Calculated results with some random noise added

When O on P's site next to interstitial H in zinc-blende GaP in F-43m is calculated with approximate HSE06 hybrid DFT, the binding energy (positive if they attract) (between neutral defects) is 2.4 eV.
When lithium in an interstitial position neighboring a sodium atom occupying a zinc lattice site in wurtzite ZnO is calculated with approximate HSE06 hybrid DFT (remark: a level of Na_Zn may be missing), the binding energy (positive if they attract) (Na_Zn(-1) + Li_i(+1) → Na_Zn–Li_i(0)) is 0.8 eV.
When Cl on C's site next to Ga on Si's site in 4H-SiC in P63mc is calculated with approximate HSE06 hybrid DFT, the binding energy (positive if they attract) (Cl_C(-1) + Ga_Si(-1) → Cl_C–Ga_Si(-2)) is 0.51 eV.
We ran approximate HSE06 hybrid DFT on the oxygen self-interstitial neighboring a silicon atom occupying an indium lattice site in bixbyite In2O3 in Ia-3, no. 206 and found that its binding energy (positive if they attract) (Si_In(+1) + O_i(0) → Si_In–O_i(+1)) is 0.94 eV.
We ran approximate HSE06 hybrid DFT on carbon on a lattice site neighboring carbon on a lattice site in Si-I and found that its binding energy (positive if they attract) (Fermi level at mid-gap) is -1.45 eV.
When hydrogen in an interstitial position neighboring an oxygen atom occupying a nitrogen lattice site in h-BN in P63/mmc, no. 194 is calculated with approximate HSE06 hybrid DFT (remark: O_N–H_i(+2) is lower with its parts further apart), the binding energy (positive if they attract) (O_N(+1) + H_i(+1) → O_N–H_i(+2)) is -3.32 eV.
When an oxygen-site vacancy neighboring a zirconium atom occupying a hafnium lattice site in baddeleyite-type HfO2 is calculated with approximate HSE06 hybrid DFT, the binding energy (positive if they attract) (Zr_Hf(-1) + v_O(-1) → Zr_Hf–v_O(-2)) is 0.08 eV.
When a sulfur atom occupying an oxygen lattice site neighboring an indium atom occupying a gallium lattice site in beta-Ga2O3 is calculated with approximate HSE06 hybrid DFT, the binding energy (positive if they attract) (In_Ga(0) + S_O(+2) → In_Ga–S_O(+2)) is -0.47 eV.
We ran approximate HSE06 hybrid DFT on a tin atom occupying an indium lattice site neighboring a lithium atom occupying a zinc lattice site in InGaZnO4 in P2/m, no. 10 (ordered alloy phase) and found that its binding energy (positive if they attract) (Li_Zn(-1) + Sn_In(+1) → Li_Zn–Sn_In(0)) is 0.93 eV.
We ran approximate HSE06 hybrid DFT on Cl on Te's site next to a vacancy of Zn in ZnTe in F-43m and found that its binding energy (positive if they attract) (between neutral defects) is 2.85 eV.
We ran approximate HSE06 hybrid DFT on copper in an interstitial position neighboring a zinc atom occupying an aluminum lattice site in sapphire (Al2O3) (remark: the host may rearrange around Zn_Al–Cu_i(-2); Zn_Al–Cu_i can rearrange into a lower defect; the host may rearrange around Cu_i(-1)) and found that its binding energy (positive if they attract) (Zn_Al(-1) + Cu_i(-1) → Zn_Al–Cu_i(-2)) is -0.55 eV.
When an aluminum-site vacancy neighboring a calcium atom occupying an aluminum lattice site in w-AlN is calculated with approximate HSE06 hybrid DFT (remark: Ca_Al–v_Al can rearrange into a lower defect; v_Al can rearrange into a lower defect), the binding energy (positive if they attract) (Ca_Al(-1) + v_Al(-2) → Ca_Al–v_Al(-3)) is -0.33 eV.
When a zirconium atom occupying a silicon lattice site neighboring an arsenic atom occupying a silicon lattice site in alpha-quartz SiO2 in P3221, no. 154 is calculated with approximate HSE06 hybrid DFT, the binding energy (positive if they attract) (between neutral defects) is 0.07 eV.
When a gallium-site vacancy neighboring a silicon atom occupying a gallium lattice site in CuAu-I ordered In0.5Ga0.5As (ordered alloy phase) is calculated with approximate HSE06 hybrid DFT (remark: Si_Ga–v_Ga can rearrange into a lower defect; v_Ga can rearrange into a lower defect), the binding energy (positive if they attract) (between neutral defects) is 0.96 eV.
We ran approximate HSE06 hybrid DFT on an yttrium atom occupying a hafnium lattice site neighboring a lanthanum atom occupying a zirconium lattice site in ordered Hf0.5Zr0.5O2 in Pc, no. 7 (ordered alloy phase) and found that its binding energy (positive if they attract) (Fermi level at the conduction band's bottom) is -0.31 eV.
We ran approximate HSE06 hybrid DFT on fluorine in an interstitial position neighboring a carbon atom occupying a nitrogen lattice site in hexagonal GaN (remark: C_N–F_i can rearrange into a lower defect; F_i can rearrange into a lower defect) and found that its binding energy (positive if they attract) (C_N(-1) + F_i(-1) → C_N–F_i(-2)) is -0.69 eV.
When the sulfur–vacancy pair in diamond (C) is calculated with approximate HSE06 hybrid DFT, the binding energy (positive if they attract) (Fermi level at the valence band's top) is 3.49 eV.
We ran approximate HSE06 hybrid DFT on a magnesium atom occupying an indium lattice site neighboring a beryllium atom occupying an indium lattice site in ZB InP and found that its binding energy (positive if they attract) (Be_In(-1) + Mg_In(-1) + 2 h⁺ → Be_In–Mg_In(0)) is -0.07 eV.
When Si on La's site next to Zr on La's site in hexagonal La2O3 in P-3m1 is calculated with approximate HSE06 hybrid DFT (remark: the host may rearrange around Si_La–Zr_La(+3)), the binding energy (positive if they attract) (Si_La(+1) + Zr_La(+1) + h⁺ → Si_La–Zr_La(+3)) is 0.51 eV.
We ran approximate HSE06 hybrid DFT on a nitrogen atom occupying an oxygen lattice site neighboring a carbon atom occupying an oxygen lattice site in monoclinic ZrO2 in P21/c, no. 14 (remark: a level of C_O–N_O may be missing) and found that its binding energy (positive if they attract) (between neutral defects) is 2.77 eV.
When an oxygen-site vacancy neighboring an aluminum atom occupying a tin lattice site in rutile SnO2 is calculated with approximate HSE06 hybrid DFT, the binding energy (positive if they attract) (Al_Sn(-1) + v_O(+2) → Al_Sn–v_O(+1)) is 1.35 eV.
When a molybdenum-site vacancy neighboring a chlorine atom occupying a sulfur lattice site in 2H-MoS2 is calculated with approximate HSE06 hybrid DFT, the binding energy (positive if they attract) (Cl_S(+1) + v_Mo(-1) → Cl_S–v_Mo(0)) is 1.77 eV.
We ran approximate HSE06 hybrid DFT on silicon on a lattice site neighboring sulfur on a lattice site in diamond-cubic Ge in Fd-3m, no. 227 and found that its binding energy (positive if they attract) (Fermi level at the valence band's top) is -0.43 eV.
We ran approximate HSE06 hybrid DFT on a scandium-site vacancy neighboring an aluminum atom occupying a scandium lattice site in cubic Sc2O3 (remark: the host may rearrange around Al_Sc–v_Sc(+2); the host may rearrange around v_Sc(+2); a lower state of v_Sc(+2) may be missing) and found that its binding energy (positive if they attract) (Al_Sc(0) + v_Sc(+2) → Al_Sc–v_Sc(+2)) is 0.63 eV.